Surrogate-model predictions

At the ML-predicted r2SCAN+rVV10 level, Fm-3m Co2MnSn(110) on I4/m Ti4O5(101) shows a work of interfacial separation of 3.1 J/m^2.
According to ML-predicted r2SCAN+rVV10, PtCoO2(11-20) [R-3m] on top of PdCoO2(01-12) [R-3m] has a work of interfacial separation of 2 J/m^2.